ML estimates for materials that may not exist (not first-principles results):

Calculations on Ti5PtZn4 (No. 25) with ML-r2SCAN yield a cohesive energy of 3.86 eV atom⁻¹.

With ML-r2SCAN, we obtain for SrNbWO6 (No. 38) a cohesive energy of 6.53 eV atom⁻¹.

Calculations on B3Pt2In (No. 123) with ML-r2SCAN yield a cohesive energy of 5.43 eV atom⁻¹.

Calculations on La3TaSn2 (No. 65) with ML-r2SCAN yield a cohesive energy of 4.86 eV atom⁻¹.

With ML-r2SCAN, we obtain for MoSiO2 (P-6m2) a cohesive energy of 5.45 eV atom⁻¹.

Calculations on Zr3Ti3Cu10Se18 (No. 123) with ML-r2SCAN yield a cohesive energy of 4.22 eV atom⁻¹.

Calculations on BiAuSb2S6 (P21) with ML-r2SCAN yield a cohesive energy of 3.06 eV atom⁻¹.

Calculations on Ba3SiSn2As6 (No. 122) with ML-r2SCAN+rVV10 yield a cohesive energy of 3.87 eV atom⁻¹.

Calculations on Na2Mn3S4 (P63mc) with ML-r2SCAN yield a cohesive energy of 3.85 eV atom⁻¹.

Calculations on Mn3Be9Ge4S16 (No. 14) with ML-r2SCAN+rVV10 yield a cohesive energy of 4.37 eV atom⁻¹.

With ML-r2SCAN, we obtain for MnTa2FeNiGeC3 (No. 99) a cohesive energy of 6.33 eV atom⁻¹.

Calculations on Mg3Be4As4Se (No. 6) with ML-r2SCAN+rVV10 yield a cohesive energy of 3.58 eV atom⁻¹.

With ML-r2SCAN, we obtain for Ba4Cu2La2O9 (No. 69) a cohesive energy of 5.52 eV atom⁻¹.

With ML-r2SCAN, we obtain for EuPdAs (P-62m) a cohesive energy of 4.13 eV atom⁻¹.

Calculations on BaFeGeBiPtS7 (No. 2) with ML-r2SCAN+rVV10 yield a cohesive energy of 4.21 eV atom⁻¹.

With ML-r2SCAN+rVV10, we obtain for Y10Sc15Si6Ge9 (P63/mcm) a cohesive energy of 5.14 eV atom⁻¹.

With ML-r2SCAN+rVV10, we obtain for PdCuP2 (P-3m1) a cohesive energy of 4.06 eV atom⁻¹.

With ML-r2SCAN, we obtain for BaMoTeO5F2 (No. 14) a cohesive energy of 5.02 eV atom⁻¹.

Calculations on NbAgSn3PtRh6 (No. 99) with ML-r2SCAN yield a cohesive energy of 5.18 eV atom⁻¹.

With ML-r2SCAN+rVV10, we obtain for Na3GaP2 (Ibam) a cohesive energy of 2.79 eV atom⁻¹.

Calculations on SnAs2S5 (No. 2) with ML-r2SCAN+rVV10 yield a cohesive energy of 3.36 eV atom⁻¹.

With ML-r2SCAN, we obtain for LaGe4S8 (P63/mmc) a cohesive energy of 3.98 eV atom⁻¹.

With ML-r2SCAN, we obtain for BaScSbF2 (No. 14) a cohesive energy of 5.06 eV atom⁻¹.

With ML-r2SCAN+rVV10, we obtain for C4H10Hg2La6P2 (P21/m) a cohesive energy of 4.30 eV atom⁻¹.

With ML-r2SCAN, we obtain for EuVP3 (No. 62) a cohesive energy of 4.32 eV atom⁻¹.

Calculations on KBeAlAs2 (No. 119) with ML-r2SCAN+rVV10 yield a cohesive energy of 3.49 eV atom⁻¹.

With ML-r2SCAN, we obtain for V4MoMn3 (P4/mmm) a cohesive energy of 4.43 eV atom⁻¹.

With ML-r2SCAN+rVV10, we obtain for YCu3Sc2S6 (No. 157) a cohesive energy of 5.16 eV atom⁻¹.

Calculations on Ra2CdNb2O8 (C2/c) with ML-r2SCAN yield a cohesive energy of 5.81 eV atom⁻¹.

With ML-r2SCAN, we obtain for Hf4Al3Ir8Pt21 (P-1) a cohesive energy of 6.59 eV atom⁻¹.

With ML-r2SCAN, we obtain for Sc2Ta10Pt3C3 (No. 8) a cohesive energy of 7.68 eV atom⁻¹.

Calculations on Fr2AsRuO2F7 (No. 107) with ML-r2SCAN yield a cohesive energy of 4.00 eV atom⁻¹.